crystal & symmetry & system & method & ionization energy [eV] \\
\hline
ZnZrO3 & P63mc & (10-10) surface, from the bulk band edges & ML-r2SCAN meta-GGA & 6.42 \\
monoclinic C5H4CoNO3P(1 0 0) & No. 14 & from the bulk band edges & ML-r2SCAN meta-GGA & 5.05 \\
MgCd$_2$Te$_3$ (magnesium cadmium telluride) & Cc & (010) face, from the bulk band edges & ML-r2SCAN+rVV10 & 5.79 \\
CsI$_4$ (cesium iodide) & P2$_1$/c & (010) face, from the bulk band edges & ML-r2SCAN+rVV10 & 5.90 \\
ferrous disulfide (FeS$_2$) & Pnnm & (010) face, from the bulk band edges & ML-r2SCAN meta-GGA & 5.19 \\
KGe3TaO9 & P-6c2 & (0001) surface, from the bulk band edges & ML-r2SCAN meta-GGA & 5.64 \\
Li4BiCoO6 & C2 & (101) surface, from the bulk band edges & ML-HSE06 hybrid DFT & 6.86 \\
Sc$_2$Te$_2$S & C2/m & (10-1) face, from the bulk band edges & ML-r2SCAN meta-GGA & 5.15 \\